Approximate values from a learned model for possibly hypothetical materials:

amorphous Ta55Al25B12Ti8 oxide; ML-r²SCAN+rVV10 (remark: a learned potential made the glass); volumetric mass density 5.95 g cm⁻³
amorphous Hf59Al22Y19 oxide; ML-r²SCAN+rVV10 (remark: a learned potential made the glass); volumetric mass density 7.59 g cm⁻³
non-crystalline W–As–Sb–S (15 at.% W, 3 at.% As, 6 at.% Sb and 76 at.% S); ML-r²SCAN+rVV10 (remark: a learned potential made the glass); volumetric mass density 3.53 g cm⁻³
a-Mo–W (92 at.% Mo and 8 at.% W); ML-r²SCAN (remark: a learned potential made the glass); volumetric mass density 10.64 g cm⁻³
non-crystalline P–Se–S (4 at.% P, 9 at.% Se and 87 at.% S); ML-r²SCAN+rVV10 (remark: a learned potential made the glass); volumetric mass density 2.19 g cm⁻³
non-crystalline niobium bismuth oxide (Bi/(Nb+Bi) = 0.2); ML-r²SCAN+rVV10 (remark: a learned potential made the glass); volumetric mass density 5.09 g cm⁻³
non-crystalline niobium aluminum tantalum lutetium oxide (Al/(Nb+Al+Ta+Lu) = 0.33, Ta/(Nb+Al+Ta+Lu) = 0.21, Lu/(Nb+Al+Ta+Lu) = 0.12); ML-r²SCAN+rVV10 (remark: a learned potential made the glass); volumetric mass density 5.49 g cm⁻³
a-Ta–Al–B (38 at.% Ta, 33 at.% Al and 29 at.% B); ML-r²SCAN (remark: a learned potential made the glass); volumetric mass density 9.63 g cm⁻³
non-crystalline silicon aluminum boron oxide (Al/(Si+Al+B) = 0.29, B/(Si+Al+B) = 0.27); ML-r²SCAN+rVV10 (remark: a learned potential made the glass); volumetric mass density 2.26 g cm⁻³
amorphous Hf89Fe11 oxide; ML-r²SCAN+rVV10 (remark: a learned potential made the glass); volumetric mass density 9.19 g cm⁻³
non-crystalline Ge–Sb–Te–Se (5 at.% Ge, 16 at.% Sb, 17 at.% Te and 62 at.% Se); ML-r²SCAN+rVV10 (remark: a learned potential made the glass); volumetric mass density 4.96 g cm⁻³
amorphous Zn31Mg26Sn23In20 oxide; ML-r²SCAN+rVV10 (remark: a learned potential made the glass); volumetric mass density 5.69 g cm⁻³